Calculated results with some random noise added

[approximate HSE06] α-quartz SiO2 (space group P3221), B on Si's site next to C on O's site: binding energy (positive if they attract) (B_Si(-1) + C_O(+2) → B_Si–C_O(+1)) = 5.08 eV